Approximate values from a learned model for materials that may not exist (not simulated directly):

compound	symmetry	functional	reflectance (450 nm) [%]
monoclinic AgMn₅GeP	Cm, no. 8	ML-r2SCAN	47.8
tetragonal TePd₉Bi₂	P4/mmm, no. 123	ML-r2SCAN	59.6
In2Ga9Al	P4/mmm	ML-r2SCAN	89.1
rhombohedral Ga₃RuSr	R3m, no. 160	ML-r2SCAN	43.9
tetragonal MgNiBaGe₂	I-4m2, no. 119	ML-r2SCAN	43.8
tetragonal AgPdYSi₂	I-4m2, no. 119	ML-r2SCAN	42.0
tetragonal V₄Cu₉Na	I4/mcm, no. 140	ML-r2SCAN	55.0
orthorhombic Y₂GeBi₇Te₂	Pmmm, no. 47	ML-r2SCAN+rVV10	61.2